Surrogate-model predictions

{"formula": "Zr₅Te₆(10-11) on Co₂MnGa(110)", "xc": "surrogate r2SCAN+rVV10", "work of separation [J/m²]": 1.7}
{"formula": "Mg₂V₂O₇(001) on YN(100)", "xc": "surrogate r2SCAN+rVV10", "work of separation [J/m²]": 1.5}
{"formula": "Cmcm TaB(010) on R-3m SrNiF6(11-20)", "xc": "surrogate r2SCAN+rVV10", "remark": "this method failed a lab check: work of separation", "work of separation [J/m²]": 5.2}
{"formula": "WC(10-10) on Rb₂HgO₂(001)", "xc": "surrogate r2SCAN+rVV10", "remark": "this method failed a lab check: work of separation", "work of separation [J/m²]": 0.4}
{"formula": "I41/amd WB(001) on Pm-3m NiAl(110)", "xc": "surrogate r2SCAN+rVV10", "work of separation [J/m²]": 3.8}
{"formula": "P-43m Cu3TaSe4(100) on Pm-3m KZnF3(100)", "xc": "surrogate r2SCAN+rVV10", "work of separation [J/m²]": 0.7}
{"formula": "CuSe₂(001) on YCuS₂(100)", "xc": "surrogate r2SCAN+rVV10", "remark": "this method failed a lab check: work of separation", "work of separation [J/m²]": 0.9}
{"formula": "Ac(111) on Ba₂OTe(001)", "xc": "surrogate r2SCAN+rVV10", "remark": "this method failed a lab check: work of separation", "work of separation [J/m²]": 0.5}
{"formula": "Ni₃P(110) on Nb₃Ge(110)", "xc": "surrogate r2SCAN+rVV10", "work of separation [J/m²]": 4.3}
{"formula": "SrTl(111) on GaPO₄(0001)", "xc": "surrogate r2SCAN+rVV10", "remark": "this method failed a lab check: work of separation", "work of separation [J/m²]": 2.7}
{"formula": "LaMg₃(111) on HfB₂(10-11)", "xc": "surrogate r2SCAN+rVV10", "work of separation [J/m²]": 2.6}
{"formula": "Sn(101) on BeF₂(10-11)", "xc": "surrogate r2SCAN+rVV10", "remark": "this method failed a lab check: work of separation", "work of separation [J/m²]": 0.4}
{"formula": "Pt₃Si(10-1) on NaCl(110)", "xc": "surrogate r2SCAN+rVV10", "remark": "this method failed a lab check: work of separation", "work of separation [J/m²]": 0.7}
{"formula": "LaPd₃(111) on Ag₂SO₄(001)", "xc": "surrogate r2SCAN+rVV10", "remark": "this method failed a lab check: work of separation", "work of separation [J/m²]": 2.1}
{"formula": "Ni₃Sn₄(001) on CrB₄(101)", "xc": "surrogate r2SCAN+rVV10", "work of separation [J/m²]": 2.5}
{"formula": "AuSn(10-10) on IrGe(001)", "xc": "surrogate r2SCAN+rVV10", "work of separation [J/m²]": 2.2}
{"formula": "Sr₃Sn₂O₇(100) on cubic CdS(110)", "xc": "surrogate r2SCAN+rVV10", "work of separation [J/m²]": 0.6}
{"formula": "ScGe(010) on Ta₂C(10-10)", "xc": "surrogate r2SCAN+rVV10", "work of separation [J/m²]": 3.3}
{"formula": "TbHg(111) on AlSb(110)", "xc": "surrogate r2SCAN+rVV10", "remark": "this method failed a lab check: work of separation", "work of separation [J/m²]": 1.8}
{"formula": "Au(110) on Ti₃AlC(100)", "xc": "surrogate r2SCAN+rVV10", "work of separation [J/m²]": 3.2}
{"formula": "InP(100) on SrTiN₂(001)", "xc": "surrogate r2SCAN+rVV10", "work of separation [J/m²]": 0.9}
{"formula": "Cmcm SrSn(010) on I-43d Y2C3(110)", "xc": "surrogate r2SCAN+rVV10", "work of separation [J/m²]": 1.2}
{"formula": "Pd(111) on CoGe₂(110)", "xc": "surrogate r2SCAN+rVV10", "work of separation [J/m²]": 3.7}
{"formula": "bcc W(111) on ErMg(100)", "xc": "surrogate r2SCAN+rVV10", "work of separation [J/m²]": 3.7}
{"formula": "CrB₄(100) on MgPdF₆(01-12)", "xc": "surrogate r2SCAN+rVV10", "remark": "this method failed a lab check: work of separation", "work of separation [J/m²]": 4.5}
{"formula": "Cu₃Au(111)/SiO₂(0001) (quartz structure)", "xc": "surrogate r2SCAN+rVV10", "remark": "this method failed a lab check: a work of adhesion's change between two substrates", "work of separation [J/m²]": 0.4}
{"formula": "MgB₄(001) on BaCu₂S₂(001)", "xc": "surrogate r2SCAN+rVV10", "work of separation [J/m²]": 2.2}
{"formula": "NbP(001) on Hf₂Si(101)", "xc": "surrogate r2SCAN+rVV10", "work of separation [J/m²]": 4.3}
{"formula": "LaSF(001) on Li₃Sb(100)", "xc": "surrogate r2SCAN+rVV10", "work of separation [J/m²]": 0.8}
{"formula": "PbSe(100) on BaCl₂(100)", "xc": "surrogate r2SCAN+rVV10", "work of separation [J/m²]": 0.3}
{"formula": "Zn(0001) on B₁₃C₂(0001)", "xc": "surrogate r2SCAN+rVV10", "work of separation [J/m²]": 2.3}
{"formula": "Mo₃Ge(100) on CaO(100)", "xc": "surrogate r2SCAN+rVV10", "remark": "this method failed a lab check: work of separation", "work of separation [J/m²]": 1.6}